Machine-learning estimates, not calculations

ML-r2SCAN+rVV10 predicts that a film of cubic Nb3Au (110) on cubic Au (111) has a work of separation per unit area of 3.89 J/m^2. ML-r2SCAN+rVV10 predicts that Im-3m Mo(100) on Fm-3m YH2(111) has a work of separation per unit area of 2.82 J/m^2.